Estimated by a model fitted to DFT

{"formula": "Nb₃Sn(111)/TiRu(111) stack", "xc": "estimated r2SCAN+rVV10", "separation work [J/m^2]": 5.36}
{"formula": "R-3m Sr2NI(11-20) on Fm-3m CeO2(111)", "xc": "estimated r2SCAN+rVV10", "separation work [J/m^2]": 0.74}